Predictions of a model fitted to DFT for materials that may not exist

[ML-r2SCAN+rVV10 with HSE06 band edges] CuAu(101) on Ga2O3(100) (β-gallia structure): electron barrier height = 0.76 eV
[ML-r2SCAN+rVV10 with HSE06 band edges] V(110)/InSe monolayer junction (remark: this method failed a lab check): electron barrier height = 0.95 eV
[ML-HSE06] Sr6SnO8 (Fm-3m), La on Sr's site (remark: further charges may be stable): (+/0) thermodynamic transition level above the valence band edge = 4.03 eV
[ML-r2SCAN] ZrTi3O8(1 1 1) surface (P2/c): ionisation energy = 7.47 eV
[ML-r2SCAN+rVV10] amorphous B69Pt25Si6 oxide (remark: a learned potential made the glass): energy of formation from the elements = -2.19 eV per atom
[ML-r2SCAN] amorphous Si66Al34 oxynitride with 26% N (remark: a learned potential made the glass): predicted E_g including tail states = 3.78 eV
[ML-r2SCAN] La10O10TeS4 (P-3m1), (01-15) surface: surface formation energy = 0.70 J m⁻²
[ML-r2SCAN] Tc4Os4CN (R-3m): rigidity modulus = 236 GPa
[ML-evGW0] Y3CoO6 (Cmc2_1): predicted electronic band gap = 3.16 eV
[ML-r2SCAN+rVV10] a-La0.5Si0.27Mg0.23O0.536N0.656 (remark: a learned potential made the glass): gravimetric density = 5.10 g/cm^3
[ML-r2SCAN] Sr2TiZrO6 (C2/m), neutral O vacancy (V(O)), O-rich: formation energy = 6.21 eV
[ML-r2SCAN] VO(SbO4) (Cc), (0 1 0) facet: ionisation energy = 8.33 eV
[ML-r2SCAN] Al2O3/largely disordered AuPt interface (remark: a learned potential made the glass; this method failed a lab check): gate electrode EWF = 5.44 eV
[ML-r2SCAN and r2SCAN+rVV10] HfTh2Tl6Se9 (P-1): low-frequency dielectric constant = 25.2
[ML-HSE06 + SOC] In0.3125Ga0.6875As0.6875P0.3125–In0.5625Al0.4375As0.75P0.25 heterointerface on GaAs(110) (remark: this method failed a lab check): valence band discontinuity ΔE_v (positive if higher in the first layer) = 0.10 eV
[ML-r2SCAN+rVV10 with HSE06 band edges] monoclinic BiO2(100)/trigonal SiO2(01-11) junction: valence band discontinuity ΔE_v (positive if higher in the film) = 2.26 eV
[ML-r2SCAN+rVV10] amorphous 40.3B2O3–50.7CaO–9Sc2O3 (mol%) (remark: a learned potential made the glass): Young's modulus (Y) = 69 GPa
[ML-r2SCAN] Sr3PdZn3 (P4/mmm), Sr–Zn exchange defect, charge: 0: formation energy of a close antisite pair = 1.81 eV
[ML-r2SCAN] SrCaAl4S8 (C2/c): hole effective mass m_p* = 1.91 m_e
[ML-r2SCAN] diamond(001) with a MoRh3 overlayer: interfacial energy γ = 4.10 J m⁻²
[ML-r2SCAN] AuTi on amorphous ZrO2 (remark: a learned potential made the glass): unrelaxed work of adhesion = 3.03 J m⁻²
[ML-HSE06] CdZnTe2 (P3m1), Mn on Zn's site (remark: further charges may be stable): (+/0) thermodynamic transition level above the valence band edge = 0.01 eV
[ML-r2SCAN+rVV10] K2NaGaSnSb2As2 (P2_1): hole effective mass m_p* = 0.71 m_e
[ML-r2SCAN with HSE06's shift] amorphous 80.2SiO2–10.8B2O3–9La2O3 (mol%) (remark: a learned potential made the glass; this method failed a lab check): predicted band gap energy by the Tauc method = 6.66 eV